A fitted model's guesses (not first-principles results).

ML-r²SCAN run on GaAs(001) covered by VSn2 finished: interface energy = 0.77 J m-2
ML-r²SCAN run on 4H-SiC(000-1) covered by Ag finished: interface energy = 2.08 J m-2
ML-r²SCAN run on GaSb(110) covered by Zr5Si3 finished: interface energy = 0.61 J m-2
ML-r²SCAN run on Si(110) covered by VNi2, with segregated In finished: interface energy = 0.10 J m-2
ML-r²SCAN run on GaAs(001) covered by Pt7Cu finished: interface energy = -0.18 J m-2
ML-r²SCAN run on CdS(0001) covered by HfB2 finished: interface energy = 0.17 J m-2
ML-r²SCAN run on β-Ga2O3(100) covered by LaGe finished: interface energy = -3.47 J m-2
ML-r²SCAN run on AlP(110) covered by BeAu finished: interface energy = 0.88 J m-2